Surrogate-model predictions

[ML-estimated r2SCAN+rVV10] R-3c Ni3C(01-12) on I4/mmm Cs2HgO2(101) (remark: this method failed a lab check: work of separation): work of separation = 0.47 J/m²
[ML-estimated r2SCAN+rVV10] film of hcp Os(0001) on kagome CoSn(0001): work of separation = 5.51 J/m²
[ML-estimated r2SCAN+rVV10] film of rock-salt LiI(100) on orthorhombic Au2O3(010): work of separation = 1.52 J/m²
[ML-estimated r2SCAN+rVV10] film of triclinic HfZrO4(101) [baddeleyite (-101)] on orthorhombic InGaN2(010) [wurtzite (10-10)]: work of separation = 2.1 J/m²
[ML-estimated r2SCAN+rVV10] film of cubic TiIr3(110) on cubic YMg(110): work of separation = 4.69 J/m²
[ML-estimated r2SCAN+rVV10] film of hexagonal Ti2GaC(0001) on orthorhombic Sr2Si(001) (remark: this method failed a lab check: work of separation): work of separation = 1.93 J/m²
[ML-estimated r2SCAN+rVV10] film of α-AlAsO4(0001) on rhombohedral YOF(0001): work of separation = 0.87 J/m²
[ML-estimated r2SCAN+rVV10] film of hexagonal Zr(0001) on trigonal SnS2(0001) (remark: this method failed a lab check: work of separation): work of separation = 3.41 J/m²
[ML-estimated r2SCAN+rVV10] Cmcm YGe(001) on P21/c Pb2O3(100) (remark: this method failed a lab check: work of separation): work of separation = 2.17 J/m²
[ML-estimated r2SCAN+rVV10] Pa-3 PtAs2(110) on I-42d MgGeP2(001): work of separation = 1.83 J/m²
[ML-estimated r2SCAN+rVV10] film of cubic Mo3Ge(110) on rock-salt TbAs(100): work of separation = 2.79 J/m²
[ML-estimated r2SCAN+rVV10] film of cubic antiperovskite Ca3PN(100) on orthorhombic SrSi6N8(100): work of separation = 2.79 J/m²
[ML-estimated r2SCAN+rVV10] film of cubic La(100) on cubic Si(100) (remark: this method failed a lab check: work of separation): work of separation = 3.82 J/m²
[ML-estimated r2SCAN+rVV10] film of hexagonal TiSe(10-10) on monoclinic In2Ge2O7(010) (remark: this method failed a lab check: work of separation): work of separation = 1.47 J/m²
[ML-estimated r2SCAN+rVV10] film of hexagonal V2AlC(0001) on rock-salt ThP(100): work of separation = 3.06 J/m²
[ML-estimated r2SCAN+rVV10] Pm-3m TiIr3(110) on P4/mbm Nb3B2(110): work of separation = 5.36 J/m²
[ML-estimated r2SCAN+rVV10] P63/mmc Ru(10-11) on R-3c LaAlO3(0001) (remark: this method failed a lab check: work of separation): work of separation = 1.24 J/m²
[ML-estimated r2SCAN+rVV10] film of orthorhombic Fe3C(110) on cubic GaSb(100) (remark: this method failed a lab check: work of separation): work of separation = 2.12 J/m²
[ML-estimated r2SCAN+rVV10] film of perovskite CaSnO3(010) on cubic Si(100): work of separation = 2.03 J/m²
[ML-estimated r2SCAN+rVV10] Pm-3m LiTl(111) on Pm-3m YbPd(111): work of separation = 2.45 J/m²
[ML-estimated r2SCAN+rVV10] film of L12 Ni3Si(111) on orthorhombic FeAl3Si2(001): work of separation = 3.48 J/m²
[ML-estimated r2SCAN+rVV10] P3121 GeO2(10-10) on P42/mnm MnF2(101): work of separation = 1.85 J/m²
[ML-estimated r2SCAN+rVV10] film of tetragonal VNi3(112) on cubic YPt3(111): work of separation = 4.06 J/m²
[ML-estimated r2SCAN+rVV10] film of orthorhombic Pb3O4(110) on rhombohedral KHoS2(0001): work of separation = 0.47 J/m²
[ML-estimated r2SCAN+rVV10] film of hexagonal Hf(0001) on β-Ta2N(0001): work of separation = 6.06 J/m²
[ML-estimated r2SCAN+rVV10] film of cubic LaMg2(111) on trigonal Co2AlSi2(0001): work of separation = 2.95 J/m²
[ML-estimated r2SCAN+rVV10] film of tetragonal CsAgO(110) on rhombohedral CuAlO2(01-12): work of separation = 0.46 J/m²
[ML-estimated r2SCAN+rVV10] film of monoclinic Ni3Sn4(20-1) on tetragonal ZrH2(101): work of separation = 1.93 J/m²
[ML-estimated r2SCAN+rVV10] film of B2 TbMg(100) on CsCl-type NdCd(110): work of separation = 1.96 J/m²
[ML-estimated r2SCAN+rVV10] I4/mcm W2B(211) on P-6m2 MoP(10-11): work of separation = 4.52 J/m²
[ML-estimated r2SCAN+rVV10] film of cubic InP(111)B on orthorhombic BaCu2Se2(101): work of separation = 1.05 J/m²
[ML-estimated r2SCAN+rVV10] film of orthorhombic SrNbO3(010) on hcp Os(0001): work of separation = 2.91 J/m²